Predictions of a model fitted to DFT for possibly hypothetical materials

| formula | space group | theory | surface energy [J/m²] |
|---|---|---|---|
| (10-10) Ni₂Ga₂Si surface | #164 | ML-DFT (r2SCAN) | 1.4 |
| (112) YZn₁₁ surface | #141 | ML-DFT (r2SCAN) | 1.2 |
| (100) Sc₂GeO₄ surface | #40 | ML-DFT (r2SCAN) | 0.7 |
| (001) Pt₇Al₂Nb₃FeO₁₈ surface | #12 | ML-DFT (r2SCAN) | 1.2 |